ML estimates for real and hypothetical materials

the Y5Ge3S (11-22) surface in P6_3/mcm was studied in ML-r2SCAN, where its workfunction equals 3.28 eV.
The (210) surface plane of hafnium sulfide Hf5S4 in I4/m was studied in ML-r2SCAN, where its workfunction equals 3.33 eV.
Within ML-r2SCAN, the (110) surface plane of yttrium palladium arsenide YPd8As24 in Pm-3 is found to have a workfunction of 4.80 eV.
Within ML-r2SCAN, the intermetallic Ba5Al6 (10-12) surface in P-6m2 is found to have a workfunction of 2.28 eV.